GaBiBr6 in P-1, #2 / ML-HSE06 / birefringence 0.132
Sr3TeO6 in R-3 / ML-r2SCAN shifted to the HSE06 gap / predicted onset above band gap 0.683 eV